Estimated by a model fitted to DFT

the interface between Re(0001) and OsO2(110) (rutile structure) was studied in surrogate r2SCAN+rVV10 (remark: this method has passed no lab check, and failed one on pairs that react), where its work of separation W_sep equals 2.9 J/m2.

P63/mmc Tl(0001) on P63/mmc PtSn(10-10) was studied in surrogate r2SCAN+rVV10, where its work of separation W_sep equals 1.3 J/m2.

hexagonal Mg(10-10)/cubic Ca3SnO(110) was studied in surrogate r2SCAN+rVV10 (remark: this method failed a lab check: work of separation), where its work of separation W_sep equals 0.81 J/m2.

tetragonal YPO4(100)/scheelite-type HfGeO4(112) was studied in surrogate r2SCAN+rVV10, where its work of separation W_sep equals 2.04 J/m2.

orthorhombic Ge2ON2(010)/rhombohedral NdAlO3(0001) was studied in surrogate r2SCAN+rVV10, where its work of separation W_sep equals 2.26 J/m2.

Within surrogate r2SCAN+rVV10, Fd-3m HfMo2(100) on Pm-3m TmIn3(100) is found to have a work of separation W_sep of 3.24 J/m2.

Within surrogate r2SCAN+rVV10, monoclinic Ni3Sn4(100)/orthorhombic BaNb2O6(010) (remark: this method failed a lab check: work of separation) is found to have a work of separation W_sep of 1.02 J/m2.

Within surrogate r2SCAN+rVV10, the interface between AgMg(110) and C(0001) (graphite structure) (remark: this method failed its lab check) is found to have a work of separation W_sep of 0.36 J/m2.

Within surrogate r2SCAN+rVV10, L21 Co2MnAl(111)/monoclinic Ni3Sn4(20-1) is found to have a work of separation W_sep of 3.52 J/m2.

rhombohedral Y2C(0001)/C15 PrMg2(100) was studied in surrogate r2SCAN+rVV10, where its work of separation W_sep equals 1.73 J/m2.

Within surrogate r2SCAN+rVV10, K(110) on Sn-ended CaSnO3(010) (orthorhombic perovskite structure) (remark: this method failed a lab check: a work of adhesion's change between two substrates) is found to have a work of separation W_sep of 1.31 J/m2.

Within surrogate r2SCAN+rVV10, α-Al(111)/tetragonal MnO2(110) (remark: this method failed a lab check: work of separation) is found to have a work of separation W_sep of 2.5 J/m2.